ML estimates for real and hypothetical materials:

Within ML-r2SCAN+U, CrTi2NbO8 (Cmmm, no. 65) is found to have an electron effective mass of 1.35 m0.
Within ML-r2SCAN+U, Fe3SeSO8 (I4/mmm, no. 139) is found to have an electron effective mass of 4.8 m0.
Within ML-r²SCAN, CdAlSbS (Pna2_1, no. 33) is found to have an electron effective mass of 0.157 m0.
Within ML-r²SCAN, CuAl2O4 (I41/amd) is found to have an electron effective mass of 3.4 m0.
Within ML-r2SCAN+rVV10, Zr3Ge2As6P4O25 (P-1, no. 2) is found to have an electron effective mass of 5.5 m0.
GaB6AsSe4 (P-43n, no. 218) was studied in ML-r2SCAN+rVV10, where its electron effective mass equals 0.37 m0.
Cs7K16Zn10H43 (I4/mcm, no. 140) was studied in ML-r²SCAN, where its electron effective mass equals 0.93 m0.
Within ML-r2SCAN+rVV10, C15H20P2O3 (Cc) is found to have an electron effective mass of 7.0 m0.
NaLi3TiO4 (P6_3mc, no. 186) was studied in ML-r²SCAN, where its electron effective mass equals 2.9 m0.
Within ML-r2SCAN+rVV10, Ba16HfAl7Sb7O11 (I222, no. 23) is found to have an electron effective mass of 0.72 m0.
Within ML-r2SCAN+rVV10, PuH2Cl (R-3m, no. 166) is found to have an electron effective mass of 18.4 m0.
ordered ZnTe0.2Se0.8 (I-4, no. 82) was studied in ML-r²SCAN, where its electron effective mass equals 0.129 m0.
Within ML-r2SCAN+rVV10, ordered K0.5Na0.5GaCl4 (P-3, no. 147) is found to have an electron effective mass of 0.56 m0.
Within ML-r2SCAN+rVV10, RbSi6H14PtBr7N2 (P1, no. 1) is found to have an electron effective mass of 1.56 m0.
C17H16BrNO3S (P-1) was studied in ML-r2SCAN+rVV10, where its electron effective mass equals 8.3 m0.
BiCu3N8 (P2_1, no. 4) was studied in ML-r2SCAN+U, where its electron effective mass equals 1.06 m0.
SrPbCu2O2S2 (P3m1, no. 156) was studied in ML-r²SCAN, where its electron effective mass equals 0.41 m0.
Within ML-r2SCAN+U, SrBi3Ti4O12 (P1, no. 1) is found to have an electron effective mass of 1.18 m0.
Within ML-r²SCAN, Mg2MoO5 (Cc) is found to have an electron effective mass of 4.0 m0.
AgSc2O4 (C2/m) was studied in ML-r2SCAN+U, where its electron effective mass equals 3.7 m0.
Within ML-r²SCAN, LiAl(SeO4)2 (Cc, no. 9) is found to have an electron effective mass of 0.63 m0.
Mg3TiAl6Mo6Se20 (C2, no. 5) was studied in ML-r²SCAN, where its electron effective mass equals 4.6 m0.
PbHg3CdPd4Sn3O16 (P2, no. 3) was studied in ML-HSE06 with spin-orbit coupling where it matters, over all directions, where its electron effective mass equals 0.55 m0.
Cs2KMoF6 (P31m, no. 157) was studied in ML-r2SCAN+U, where its electron effective mass equals 0.54 m0.